ML estimates for real and hypothetical materials.

crystal	space group	functional	remark	estimated band gap [eV]
rhombohedral RbNdO2	R-3m, rhombohedral	ML-GW (G0W0@r2SCAN)	4f levels left out	5.51
ZnZrN2	P-1	ML-HSE06	-	2.75
KAc(CN2)2	I422	ML-HSE06	-	4.54
cubic MgNiPdSb	F-43m, cubic	ML-HSE06	-	0.00
Ag2CaSiSe3O	Cm	ML-HSE06	-	1.63
MgLa2Ge5	Fdd2	ML-HSE06	-	0.00
monoclinic Ni7AuGa16S32	C2/m, monoclinic	ML-DD-RSH-CAM with spin-orbit coupling	-	1.48
trigonal LiGeSbSe3	P3m1, trigonal	ML-HSE06	-	1.03
triclinic BaSrC4N4O4	P-1, triclinic	ML-GW (G0W0@r2SCAN)	-	7.43
orthorhombic MgAl3SiP5	C222, orthorhombic	ML-HSE06	-	2.15
triclinic C22H29BO4	P1, triclinic	ML-HSE06	-	4.40
triclinic CaSb4O8	P-1, triclinic	ML-HSE06	-	3.05
K2MgMnF6	P4	ML-HSE06	-	5.55
cubic MgCdTe2	P-43m, cubic	ML-HSE06	-	2.39
monoclinic CuInOS	C2/m, monoclinic	ML-HSE06	-	0.69
cubic V2Zn3O9	Pa-3, cubic	ML-PBE0	-	4.93